Estimates, from a fitted model

Columns: ML-estimated band gap [eV]; ML-estimated bulk modulus [GPa]; ML-estimated electronic dielectric constant; ML-estimated static permittivity; ML-estimated hardness [HV]
Sc3AgGeS7, 2.05, 71, 6.9, 14.3, 450
Sr2Cu2GeS5, 2.42, 58, 5.8, 11.5, 343
V2CuH4O8, 2.45, 48.4, 3.71, 8.4, 389
GeRuS, 1.04, 149, 18.0, 27.8, 829
Li1.92K0.08Te, 3.15, 25.7, 4.61, 8.7, 151
Cs1.4Tl0.6P3, 1.33, 18.2, 6.7, 11.1, 209
In0.19Al0.81As, 2.16, 71, 8.6, 10.9, 542
MnS0.8Se1.2, 1.63, 58, 9.3, 14.1, 386